Estimated by a model fitted to DFT

At the surrogate HSE06 level, N substituting for O with an extra Cu atom between lattice sites as its nearest neighbour in HfZrO4 (Pc) (an ordered alloy) shows an energy lowering upon pairing, N_O(-1) + Cu_i(+1) → N_O–Cu_i(0) of 0.67 eV.
According to estimated HSE06, interstitial H with a single Mg atom replacing Cd as its nearest neighbour in zinc-blende CdTe (F-43m) has a binding energy (attraction positive) for Mg_Cd(0) + H_i(+1) → Mg_Cd–H_i(+1) of 0.17 eV.
According to ML-HSE06, the nearest-neighbour pair of interstitial Cu and an interstitial H atom in silicon has a binding energy at E_F = mid-gap of 0.84 eV.
According to ML-predicted HSE06, the Mg_Si-Ti_C pair in 4H-SiC has a binding energy of the -2 complex of 0.21 eV.
According to surrogate HSE06, the Sc_Si substitutional defect next to In substituting for Hf in zircon-type HfSiO4 has a binding energy (positive if they attract) (In_Hf(0) + Sc_Si(0) → In_Hf–Sc_Si(0)) of 0.69 eV.
At the ML-estimated HSE06 level, an interstitial Fe atom with substitutional P on the Si site as its nearest neighbour in beta-Si3N4 (P63/m) shows a binding energy (positive if they attract) (Fermi level at mid-gap) of 0.19 eV.
According to ML-HSE06, the In_Zr-Mg_Zr complex in monoclinic ZrO2 has a complex binding energy, In_Zr(-1) + Mg_Zr(-2) → In_Zr–Mg_Zr(-3) of -0.26 eV.
At the estimated HSE06 level, the nearest-neighbour pair of one Si atom in place of a host O atom and the Fe_i defect in hexagonal La2O3 shows a binding energy with pair and constituents neutral of 1.33 eV.
At the ML-HSE06 level, In at a site normally held by Al adjacent to a single Cl atom replacing O in α-Al2O3 (R-3c) shows a binding energy with the Fermi level at the conduction band's bottom of 1.19 eV.
According to surrogate HSE06, one Mn atom in place of a host Hf atom with Nb on the Hf sublattice as its nearest neighbour in monoclinic HfO2 has a defect-pair binding energy for Mn_Hf(0) + Nb_Hf(+1) → Mn_Hf–Nb_Hf(+1) of 0.1 eV.
According to ML-predicted HSE06, Mg at an Al site paired with Re on the Al site in wurtzite AlN has a binding energy of the -2 complex of -0.43 eV.
At the surrogate HSE06 level, the As-on-O substitution and Ag on the Zn sublattice side by side in wurtzite ZnO shows a neutral complex dissociation energy of 1.24 eV.
According to surrogate HSE06, Si in place of one Ga atom next to a Cr atom at an interstitial site in beta-Ga2O3 (C2/m) has an energy gain upon Si_Ga(+1) + Cr_i(0) → Si_Ga–Cr_i(+1) of 0.04 eV.
According to ML-estimated HSE06, substitutional As on the Si sublattice next to interstitial Na in low quartz (SiO2) has a pair binding energy at total charge 0 of 1.65 eV.
According to surrogate HSE06, substitutional Re on the W site adjacent to Zr at a site normally held by W in bulk 2H-WSe2 has a binding energy (positive if they attract) (Re_W(+1) + Zr_W(-1) → Re_W–Zr_W(0)) of 0.52 eV.
At the surrogate HSE06 level, C on As's site next to interstitial Mn in zinc-blende GaAs (F-43m) shows a Fermi-level-dependent binding energy at the conduction band's bottom of 0.2 eV.
At the ML-predicted HSE06 level, the first-neighbour pair formed by a single O interstitial and Ni substituting for Ca in fluorite CaF2 shows a defect-pair binding energy for Ni_Ca(+1) + O_i(0) → Ni_Ca–O_i(+1) of 0.63 eV.
At the estimated HSE06 level, the Cl_S substitutional defect and O substituting for S side by side in bulk 2H-MoS2 shows an association energy for Cl_S(0) + O_S(0) → Cl_S–O_S(0) of 0.17 eV.
According to surrogate HSE06, one Al atom in place of a host Ge atom with the P-on-Ge substitution as its nearest neighbour in rutile GeO2 has a complex binding energy for total charge +1 of 0.35 eV.
At the estimated HSE06 level, a nearest-neighbor pair of a Be atom occupying a Ge site and B on the Si site in SiGe, ordered as zinc blende (the real alloy is random) shows a binding energy (positive if they attract) (B_Si(-1) + Be_Ge(-2) + 2 h⁺ → B_Si–Be_Ge(-1)) of -0.61 eV.
At the ML-estimated HSE06 level, N occupying one O site and P substituting for In on neighbouring sites in bixbyite In2O3 shows a complex binding energy with E_F at the conduction band's bottom of 1.66 eV.
According to ML-predicted HSE06, the Hf_La-Ti_La pair in rhombohedral LaAlO3 has a binding energy with pair and constituents neutral of 0.66 eV.
At the ML-predicted HSE06 level, manganese on the titanium site beside an In_Ti substitution in anatase TiO2 shows a Fermi-level-dependent binding energy at mid-gap of 0.05 eV.
At the estimated HSE06 level, a Ge_In substitution paired with substitutional Y on the In sublattice in InGaZnO4 (P2/m) (an ordered alloy) shows a binding energy (positive if they attract) (Fermi level at mid-gap) of 0.1 eV.
According to ML-estimated HSE06, a complex of one C atom in an interstitial position and a vacant Sc site at nearest-neighbour separation in bixbyite Sc2O3 has a pair binding energy (v_Sc(-1) + C_i(+4) → v_Sc–C_i(+3)) of 4.17 eV.
According to ML-predicted HSE06, a complex of the Ni_i defect and one H atom in an interstitial position at nearest-neighbour separation in wurtzite GaN (P63mc) has a binding energy (Fermi level at the valence band's top) of -0.9 eV.
At the ML-HSE06 level, substitutional Na on the B sublattice next to a Li interstitial in h-BN (P63/mmc) shows a binding energy, neutral complex from neutral partners of 5.93 eV.
At the surrogate HSE06 level, the 1NN complex of the S_O substitutional defect with substitutional Hf on the Mg site in MgO (Fm-3m) shows a binding energy, neutral complex from neutral partners of 0.48 eV.
According to estimated HSE06, Mg at a site normally held by Sn as a nearest neighbour of a single B atom replacing Sn in α-SnO has a binding energy in the neutral charge state of 0.29 eV.
According to ML-HSE06, a single N interstitial paired with a single F atom replacing P at nearest-neighbour distance in zinc-blende InP (F-43m) has a binding energy evaluated at mid-gap of 1.93 eV.